Q: What does ML-r2SCAN+rVV10 give for Os(0001) on Bi2O3(−101) (bismite structure) (remark: this method failed a lab check)?
A: The work of separation (WoS) is 1.3 J m-2.

Q: What does ML-r2SCAN with HSE06 band edges give for O_Se in monoclinic Ba₂B₄Se₁₃ in P2₁/c (in the growth that favours it most) (remark: further charges may be stable)?
A: The ΔH_f (E_F = E_VBM + E_g/2) is 0.9 eV.